# ML estimates for known or invented materials (not calculations)

At the ML-r²SCAN level, MgAu4 (space group I4/mmm) shows a Debye-averaged speed of sound of 1.48 km/s.
At the ML-r²SCAN level, hexagonal CuIrO₃ (space group No. 176) shows a Debye-averaged speed of sound of 2.16 km/s.